Rough figures, taken from calculations and perturbed at random.

The table lists the approximate r2SCAN+rVV10 with HSE06 band edges CBO (top layer − the bottom layer) for 1L-MoSi2N4/1L-BiTeI as about 1.62 eV.
Our approximate r2SCAN+rVV10 with HSE06 band edges estimate of the CBO (top layer − the bottom layer) for In2Se3-tet on HfSe3 is about 0.54 eV.
The table lists the approximate r2SCAN+rVV10 with HSE06 band edges CBO (top layer − the bottom layer) for SnSe2 on HfSe3 as -0.49 eV.
For Mo0.25W0.75Se2 on PtSe2, the approximate r2SCAN+rVV10 with HSE06 band edges CBO (top layer − the bottom layer) is 0.4 eV.
In this work, the CBO (top layer − the bottom layer) for 1L-SnS/1L-PbBi2Te4 at the approximate r2SCAN+rVV10 with HSE06 band edges level is about 2.07 eV.
The short answer is that the approximate r2SCAN+rVV10 with HSE06 band edges CBO (top layer − the bottom layer) for 1L-BN/1L-MoTeS is 3.90 eV.
For 1L-HfSe3/1L-GaSe, the CBO (top layer − the bottom layer) expected from approximate r2SCAN+rVV10 with HSE06 band edges is about -1.23 eV.
With the approximate r2SCAN+rVV10 with HSE06 band edges functional, the CBO (top layer − the bottom layer) for MoSi2N4 on HfNCl works out to 0.09 eV.
Based on approximate r2SCAN+rVV10 with HSE06 band edges, the CBO (top layer − the bottom layer) for 1L-Cu2WS4/1L-InSe is estimated at about 0.35 eV.
The predicted CBO (top layer − the bottom layer) for arsenene on SnSe2, using approximate r2SCAN+rVV10 with HSE06 band edges, is 1.78 eV.
The predicted CBO (top layer − the bottom layer) for 1L-Mo0.75W0.25S2/1L-WSe2, using approximate r2SCAN+rVV10 with HSE06 band edges, is -0.46 eV.
Our approximate r2SCAN+rVV10 with HSE06 band edges estimate of the CBO (top layer − the bottom layer) for 1L-WS2/1L-MoTe2 is about -0.09 eV.
Density functional theory with approximate r2SCAN+rVV10 with HSE06 band edges puts the CBO (top layer − the bottom layer) for 1L-WSeTe/1L-PtTeSe (remark: unreliable, as it has next to no gap) at 1.24 eV.
Approximate r2SCAN+rVV10 with HSE06 band edges predicts the CBO (top layer − the bottom layer) for Bi2Te3 on BiTeCl to be 0.49 eV.
According to approximate r2SCAN+rVV10 with HSE06 band edges, the CBO (top layer − the bottom layer) for 1L-Mo0.5W0.5S2/1L-WSi2N4 equals -1.13 eV.
The CBO (top layer − the bottom layer) for 1L-arsenene/1L-InSe, according to approximate r2SCAN+rVV10 with HSE06 band edges, is about 0.55 eV.
